Surrogate-model predictions

| formula | theory | remark | work of separation [J/m²] |
|---|---|---|---|
| P6/mmm YB2(10-10) on Fd-3m Ge(100) | ML-estimated r2SCAN+rVV10 | this method failed a lab check: work of separation | 2.95 |